Learned estimates of DFT results for materials that may not exist

With ML-DD-r2SCANH, we obtain for CaIn2C2 in P-3m1 a lowest direct band-to-band transition energy minus band gap in DD-r2SCANH of 0.065 eV.